Neural-network predictions for real and hypothetical materials (not calculations):

[ML-r2SCAN meta-GGA] Ca2TeS (P-4m2, No. 115): mean κ_lat at 300 K with no phonon–isotope scattering (r2SCAN phonon BTE) = 4.4 W/m·K
[ML-HSE06+D3] Zn3WO6 (P41, No. 76): static dielectric constant κ = 22.6
[ML-r2SCAN+rVV10] Nb2TlSb2Te4I7 (R3m): bulk modulus B_0 = 19.8 GPa
[ML-HSE06 hybrid DFT] LuZnBe(AsO4)F4 (Cm): predicted VBM–CBM gap = 5.82 eV
[ML-r2SCAN meta-GGA] CuAl5S8 (F-43m, No. 216): static dielectric constant κ = 10.4
[ML-r2SCAN meta-GGA] Cr4Si3 (Pbcm, No. 57): shear modulus of elasticity = 107 GPa
[ML-r2SCAN+rVV10 with HSE06 band edges] P42/mnm GeO2(100) on P4/nmm BaHfN2(001): E_v(GeO2) - E_v(BaHfN2) = -3.41 eV
[ML-r2SCAN meta-GGA] non-crystalline GaZnSb (atomic ratio Ga:Zn:Sb = 75:8:17) (remark: a learned potential made the glass): static relative permittivity ε_r = 23.1
[ML-r2SCAN+rVV10] amorphous Si45Ta20O19Ge16 oxide (remark: a learned potential made the glass): modulus of elasticity = 65 GPa
[ML-r2SCAN+rVV10] BaSrB12 (Fm-3m, No. 225): bulk modulus B_0 = 156 GPa
[ML-r2SCAN meta-GGA] crystalline V3MoN4 on amorphous ZrO2 (remark: a learned potential made the glass; this method failed a lab check): metal gate effective work function = 3.83 eV
[ML-r2SCAN meta-GGA] Sn2IrRh (Amm2, No. 38): plasma frequency ω_p = 5.15 eV